Surrogate-model predictions

formula  theory  remark  work of separation [J/m²]
film of Mo3Ga(110) on Si(110)  estimated r2SCAN+rVV10  this method failed a lab check: work of separation  3.94
film of Sr(0001) on K2S(110)  estimated r2SCAN+rVV10  this method failed a lab check: work of separation  0.51
CoAl(110) on top of PbF2(111) (fluorite type)  estimated r2SCAN+rVV10  this method failed a lab check: a work of adhesion's change between two substrates  1.06
film of ThP(100) on ZrW2(100)  estimated r2SCAN+rVV10  -  2.88
film of hexagonal GaN(11-20) on rhombohedral LaAlO3(11-20)  estimated r2SCAN+rVV10  -  1.44
film of NiGe(011) on Ti(0001)  estimated r2SCAN+rVV10  -  3.76
film of Mg(10-11) on WC(10-11)  estimated r2SCAN+rVV10  -  2.52
film of Ni3Ge(111) on Ta5N6(0001)  estimated r2SCAN+rVV10  -  3.09
film of TiB2(10-11) on Al(110)  estimated r2SCAN+rVV10  -  2.65
film of YAg(110) on rhombohedral BaTiO3(11-20)  estimated r2SCAN+rVV10  this method failed a lab check: work of separation  1.83
film of YVO4(100) on Cs2PtCl6(111)  estimated r2SCAN+rVV10  -  0.38
R-3m PdCoO2(0001) on R-3 CrI3(0001)  estimated r2SCAN+rVV10  this method failed a lab check: work of separation  1.56
film of Zr2Ni(110) on Dy(0001)  estimated r2SCAN+rVV10  -  2.92
film of TaN(11-20) (P-62m) on BaSnO3(100)  estimated r2SCAN+rVV10  this method failed a lab check: work of separation  1.7
film of Ag(110) on KPrO2(0001)  estimated r2SCAN+rVV10  this method failed a lab check: work of separation  0.45
film of K2S(110) on Cu2ZnSiTe4(110)  estimated r2SCAN+rVV10  -  0.6